Neural-network predictions for materials that may not exist

With ML-r2SCAN meta-GGA, we obtain for As2LaNi3 in P-3m1, trigonal a reflectance at 650 nm of 46.6 %.
Calculations on Cu3Na3Se4 in R3, rhombohedral with ML-r2SCAN meta-GGA yield a stiffness coefficient c12 of 28 GPa.
Calculations on AuCa3Zn in P2_1/m, monoclinic with ML-r2SCAN meta-GGA yield a lowest-energy plasmon of 9.2 eV.
Calculations on cubic cadmium sulfide (110) grown on orthorhombic Ag2GeS3(010) with ML-r2SCAN+rVV10 yield an interface dipole potential of -0.30 eV.
Calculations on Ca5As4 in Cmce (at 300 K) with ML-r2SCAN+rVV10 yield a lattice thermal conductivity κL for 100 nm grains of 1.59 W/mK.
Calculations on rhombohedral barium hexafluorogermanate (01-12) grown on cubic magnesium aluminate (111) with ML-r2SCAN+rVV10 yield a minimum interfacial distance of 1.83 Å.
Calculations on Ga2La3Sn4 in C2/m, monoclinic with ML-r2SCAN meta-GGA yield a volume-normalised absorption cross-section of a small spherical particle in water over 400–700 nm of 14.0 μm²/μm³.
With ML-r2SCAN+rVV10, we obtain for the niobium(110)–titanium carbide (110) interface (remark: this method failed a lab check) a wetting angle of 3 degrees.